Estimated by a model fitted to DFT

When the (Lu_Hf + Cr_i) complex in monoclinic hafnium dioxide (P21/c) is calculated with estimated HSE06 (remark: shallow levels aren't counted), the transition level above valence band (+1/0) is 3.05 eV.